# Estimates from a network trained on simulations (not calculations)

According to ML-r2SCAN, HfO(NO3)2 in R-3 has a high-frequency dielectric constant ε$_{∞}$ (r2SCAN) of 2.68.
At the ML-r2SCAN and r2SCAN+rVV10 level, SiGeSbAsSe$_{6}$ in Pm shows an ε$_{inf}$ of 9.5.
According to ML-HSE06, on the structure from r2SCAN+U, NiHfO$_{3}$ in C2/m has an ε$_{inf}$ of 4.09.
According to ML-r2SCAN, Sr$_{10}$(PO$_{4}$)$_{6}$Al in P$\bar{3}$ has an ε$_{inf}$ of 3.04.
At the ML-HSE06 level, CH$_{4}$CuMoS$_{4}$ in I$\bar{4}$ shows an ε$_{inf}$ of 5.32.
According to ML-r2SCAN, Ra$_{3}$SnTi$_{2}$O$_{9}$ in P$\bar{3}$m1 has an ε$_{inf}$ of 5.24.
At the ML-r2SCAN level, CaMgCdSi$_{2}$O$_{7}$ in P2$_{1}$/c shows a high-frequency dielectric constant ε$_{∞}$ (r2SCAN) of 2.96.
According to ML-HSE06, ScSbTe$_{3}$ in R$\bar{3}$ has an ε$_{inf}$ of 14.9.
At the ML-r2SCAN level, SrCa$_{4}$Al$_{5}$F$_{25}$ in P2$_{1}$/c shows an ε$_{inf}$ of 2.03.
According to ML-HSE06, Zn$_{3}$MoN$_{4}$ in C2/m has an ε$_{inf}$ of 6.23.
At the ML-r2SCAN level, AgSbS in Pnma shows a high-frequency dielectric constant ε$_{∞}$ (r2SCAN) of 11.1.
At the ML-r2SCAN level, Zn$_{2}$Co(BI$_{4}$)$_{2}$I$_{6}$ in R$\bar{3}$ shows a high-frequency dielectric constant ε$_{∞}$ (r2SCAN) of 6.54.
At the ML-HSE06 level, Cr4Po3PbO16 in Pc shows an ε$_{inf}$ of 6.84.
According to ML-r2SCAN, RbPtRhO4 in P21/m has a high-frequency dielectric constant ε$_{∞}$ (r2SCAN) of 5.74.
According to ML-r2SCAN, ZnIn$_{4}$As$_{4}$Se in Cmc2$_{1}$ has an ε$_{inf}$ of 11.5.
According to ML-r2SCAN, Be$_{2}$Al$_{2}$Cu$_{2}$SiSe$_{8}$ in P312 has a high-frequency dielectric constant ε$_{∞}$ (r2SCAN) of 6.54.